Crystal, Theory, Remark, Result
Fm-3m SnF3(100) covered by P63/mmc Ru(10-10), ML-r2SCAN+rVV10 with HSE06 band edges, this method failed a lab check, barrier height ΦBn 1.4 eV
GaP0.1875Sb0.8125/InAs on GaSb(001), ML-HSE06+SOC, this method failed a lab check, barrier height for holes going from the first layer to the second layer 0.5 eV